Predictions of a model fitted to DFT for materials that may not exist (not simulated directly)

compound  space group  system  theory  remark  result
Mg(0001) contact to Sb2Te3 monolayer  -  -  ML-r2SCAN+rVV10  -  work of separation without relaxation 0.75 J/m2
orthorhombic Y4SbS3  Cmmm  paired Sb-on-Y and Y-on-Sb antisites, charge: 0  ML-r²SCAN  -  formation energy of a close antisite pair 6.97 eV
a-Si21.6Pb17.6O60.8  -  -  ML-r2SCAN with HSE06's shift  a learned potential made the glass; this method failed a lab check  predicted Tauc gap 4.05 eV
monoclinic Zr2ZnSnBi2F16  C2/m  -  ML-r2SCAN and HSE06  -  εs 21.2